Estimates, from a fitted model

Columns: ML-estimated linear coefficient of thermal expansion [10⁻⁶/K]; ML-estimated incompressibility [GPa]; ML-estimated modulus of rigidity [GPa]
ErMgPb 15.6 57 34.4
Ba$_{2}$LuSbO$_{6}$ (P2$_{1}$/c, no. 14) 7.9 153 88
Fe1.3Rh0.7 9.6 174 67
Sc$_{3}$N$_{2}$ 9.2 149 78
VRbO2 16.5 67 32.5
Be2CO4 10.7 96 56
Ba2K3CsMo2O9 19.6 41.4 20.5
NaGaC2O6 17.6 77 43.4
Ca$_{2}$FeSbS$_{6}$ 12.7 42.7 20.1
Fe$_{0.2}$Os$_{0.8}$ 6.3 362 230
GdYTeO$_{6}$ 6.9 139 61
CuS2O7 (P-1) 15.4 23.7 16.1
Sn$_{3}$HIr$_{4}$ 9.5 183 64
RuSi2 7.2 199 114
Na$_{0.99}$Fe$_{0.29}$Co$_{0.71}$O$_{2}$ 11.3 142 74
GdYO$_{3}$ 9.1 144 73
EuGd$_{2}$Pt$_{2}$RhO$_{8}$ 6.9 171 58
Ca$_{5}$P$_{3}$H$_{0.025}$O$_{12.01}$F$_{0.99}$ 13.3 95 43.4
Fe0.12Mn0.88 17.5 112 70
Zr(WS$_{4}$)$_{2}$ 6.2 24.6 14.8
TiC0.92N0.08 8.4 246 198
CoFeLaO$_{4}$ 11.1 141 60
Ca$_{2}$TiO$_{4}$ (Fd-3m, no. 227) 11.3 128 73
Mn$_{2}$Sb$_{0.96}$Bi$_{0.04}$ (P4/nmm, no. 129) 31.4 52 21.5
VAsO4 12.9 59 43.8
K$_{2}$CuSiO$_{4}$ 14.4 58 24.1
Ga0.08Zn0.92 25.0 75 38.7
TlVH$_{10}$C$_{4}$Te$_{2}$F$_{6}$ 26.5 12.9 5.8
SrDy8MgMn8Sn15 14.7 70 40.4